# Values estimated by a neural network for real and hypothetical materials

tetragonal SnPdPtP (P4/nmm)
functional: ML-DFT (r2SCAN)
single-crystal elastic constant C12: 119 GPa